ML estimates for real and hypothetical materials

[ML-DFT-HSE06] tetragonal Sr₃Sc₂O₆ [I4/mmm], point defect N_O (remark: further charges may be stable): (0/+) thermodynamic transition level above the valence band edge = 1.16 eV
[ML-r²SCAN with HSE06 band edges] Ra2ZnN2 [I4/mmm], interstitial N (remark: further charges may be stable): (0/+) thermodynamic transition level above the valence band edge = 0.53 eV
[ML-r²SCAN with HSE06 band edges] cubic Sr₈SbAs₇ [F-43m], point defect Sb_Sr (remark: further charges may be stable): (0/+) thermodynamic transition level above the valence band edge = 0.87 eV
[ML-DD-RSH-CAM] rhombohedral Ag₂SeCl₆ [R-3], point defect V_Ag (remark: further charges may be stable): (0/+) thermodynamic transition level above the valence band edge = 0.59 eV
[ML-DD-RSH-CAM] monoclinic strontium molybdate [P2₁/c], point defect Hᵢ (remark: further charges may be stable): (0/+) thermodynamic transition level above the valence band edge = 5.44 eV
[ML-r²SCAN with HSE06 band edges] orthorhombic Mg₃HgO₄ [Cmmm], point defect La_Hg (remark: further charges may be stable): (0/+) thermodynamic transition level above the valence band edge = 2.12 eV
[ML-DFT-HSE06] trigonal yttrium trifluoride [P-3c1], point defect Hf_Y (remark: further charges may be stable): (0/+) thermodynamic transition level above the valence band edge = 8.28 eV
[ML-DFT-HSE06] orthorhombic TiVO₄(NO₃) [Pbca], point defect Mo_Ti (remark: further charges may be stable): (0/+) thermodynamic transition level above the valence band edge = 2.63 eV
[ML-DD-RSH-CAM] Pb2HfO4 [Cmm2, #35], Pb-site Tm (remark: further charges may be stable; 4f levels left out): (0/+) thermodynamic transition level above the valence band edge = 3.71 eV
[ML-r²SCAN with HSE06 band edges] ZnTaO3F [P-1], Fe on Zn's site (remark: further charges may be stable): (0/+) thermodynamic transition level above the valence band edge = 3.35 eV
[ML-r²SCAN with HSE06 band edges] rhombohedral CaAl₂Sb₂O₇ [R32], point defect Sb_Al (remark: further charges may be stable): (0/+) thermodynamic transition level above the valence band edge = 1.42 eV
[ML-DFT-HSE06] tetragonal Ba₃Dy₂O₆ [I4/mmm], point defect Dy_O (remark: further charges may be stable; 4f levels left out): (0/+) thermodynamic transition level above the valence band edge = 3.44 eV
[ML-DD-RSH-CAM] tetragonal InScN₂ [I-42d], point defect V_N (remark: further charges may be stable): (0/+) thermodynamic transition level above the valence band edge = 2.61 eV
[ML-r²SCAN with HSE06 band edges] tetragonal zinc germanium arsenide [I-42d], point defect Ge_Zn (remark: further charges may be stable): (0/+) thermodynamic transition level above the valence band edge = 0.98 eV
[ML-DFT-HSE06] orthorhombic GaAl₄Sb₅ [Imm2], point defect Sb_Al (remark: further charges may be stable): (0/+) thermodynamic transition level above the valence band edge = 0.92 eV
[ML-r²SCAN with HSE06 band edges] CsTaB2O6 [Pmn21], N on O's site (remark: further charges may be stable): (0/+) thermodynamic transition level above the valence band edge = 0.71 eV
[ML-DFT-HSE06] orthorhombic Mg₃SeS₂ [Immm], point defect Fe_Mg (remark: further charges may be stable): (0/+) thermodynamic transition level above the valence band edge = 0.70 eV
[ML-r²SCAN with HSE06 band edges] tetragonal Li₈N₂Te [I4₁md], point defect C_N (remark: further charges may be stable): (0/+) thermodynamic transition level above the valence band edge = 0.80 eV
[ML-r²SCAN with HSE06 band edges] CoP2 [P21/c], O on P's site (remark: further charges may be stable): (0/+) thermodynamic transition level above the valence band edge = 0.43 eV
[ML-DFT-HSE06] monoclinic CrMoO₄ [C2/c], point defect Cr_Mo (remark: further charges may be stable): (0/+) thermodynamic transition level above the valence band edge = 0.38 eV
[ML-r²SCAN+rVV10 with HSE06 band edges] orthorhombic MgBe₃Se₄ [Amm2], point defect Beᵢ (remark: further charges may be stable): (0/+) thermodynamic transition level above the valence band edge = 2.71 eV
[ML-DFT-HSE06] monoclinic Zn₂In₃PO₉ [P2₁], point defect O_In (remark: further charges may be stable): (0/+) thermodynamic transition level above the valence band edge = 1.03 eV
[ML-r²SCAN with HSE06 band edges] NaTmO2 [C2/c], interstitial O (remark: further charges may be stable; 4f levels left out): (0/+) thermodynamic transition level above the valence band edge = 0.73 eV
[ML-DFT-HSE06] AgZn2ScS4 [I-42m], Sc on Zn's site (remark: further charges may be stable): (0/+) thermodynamic transition level above the valence band edge = 2.61 eV